Surrogate-model predictions

Fe_Si–V_Si pair [+1] in 4H-SiC was studied in ML-r2SCAN, where its hopping barrier for long-range diffusion equals 5.02 eV.
Ge hopping via vacancies in ZrN (Fm-3m) (rock-salt, on Zr's site, paired with a vacancy of Zr) was studied in ML-estimated r2SCAN, where its long-range migration barrier equals 3.14 eV.
As_i in charge state +1 in GeO2 (α-quartz) was studied in surrogate r2SCAN, where its migration barrier equals 0.98 eV.
The +2 state of C on interstitial sites in CdTe (F-43m) (zinc-blende) was studied in estimated r2SCAN, where its long-range migration barrier equals 0.75 eV.
Within ML-r2SCAN, the interstitial W atom, q = +6 in Sc2O3 (Ia-3) (bixbyite) is found to have an activation energy for migration of 2.51 eV.
Ni in interstitial configuration with charge +1 in hexagonal La2O3 was studied in ML-predicted r2SCAN, where its kinetic barrier to long-range diffusion equals 0.71 eV.
Within ML-predicted HSE06, diffusing Mo interstitials, q = +6 in Al2O3 (θ-phase) is found to have a migration enthalpy of 2.66 eV.